Machine-learning estimates, not calculations

4H-SiC, C-vacancy-assisted migration of C-site S, q=+1
functional: ML-predicted HSE
migration barrier: 4.54 eV